Estimates from a network trained on simulations for materials that may not exist

Formula, Symmetry, System, Theory, Remark, Result
MnAg2SiSe4, #7, -, ML-r2SCAN and r2SCAN+rVV10, -, ion-clamped dielectric constant 6.74
V2Nb10Hf3Ge7N3, #160, (10-17) surface, ML-DFT-r2SCAN, -, surface energy 2.10 J/m²
a-Al24.7Ge12.7O62.5, -, -, ML-DFT-r2SCAN, a learned potential made the glass, E_form -2.74 eV per atom
RhTaMoO7, P31m, -, ML-r2SCAN+rVV10, -, mh 3.8 m0
LaTlSe2, #166, (10-14) surface, ML-DFT-r2SCAN, -, VBM depth below vacuum 4.53 eV
"amorphous germanium-antimony-selenium (33 at.% Ge, 30 at.% Sb and 37 at.% Se)", -, -, ML-r2SCAN with HSE06's shift, a learned potential made the glass; this method failed a lab check, estimated Tauc gap energy ET 0.50 eV
NbRb2Cl6, #139, -, ML-r2SCAN+rVV10, -, K0 18.2 GPa
Tl2CuMoTe4, Fddd, "neutral Cu vacancy, Cu-rich", ML-r2SCAN+rVV10, -, E_f 0.86 eV
NaPb2PuO6, R3, (01-12) surface, ML-DFT-r2SCAN, -, VBM depth below vacuum 5.05 eV
Pt3C, C2/m, -, ML-DFT-PBEsol, -, ΔEf 0.10 eV per atom
Bi2Fe2Ti5SrO18, #38, -, ML-r2SCAN+U, -, K0 157 GPa
K2AlF5·H2O, #63, -, ML-DFT-r2SCAN, -, total (electronic + ionic) dielectric constant 6.03